# Properties predicted by machine learning for known or invented materials (not first-principles results)

| compound | symmetry | system | method | valence band maximum below the vacuum level [eV] |
|---|---|---|---|---|
| NaPuC2O6 | Pmc2_1, no. 26 | (001) slab, from the bulk band edges | ML-HSE | 5.6 |